These calculated values have been blurred a little, so none is exact

{"formula": "β-Ga2O3", "case": "nearest-neighbour pair of the Li_Ga substitutional defect and the S_O substitutional defect", "xc": "approximate HSE06", "binding energy for E_F pinned at the conduction band's bottom [eV]": 0.25}
{"formula": "ferroelectric orthorhombic HfO2", "case": "nearest-neighbour configuration of a vacancy left by a missing O atom and the C_O substitutional defect", "xc": "approximate HSE06", "binding energy evaluated at mid-gap [eV]": 1.74}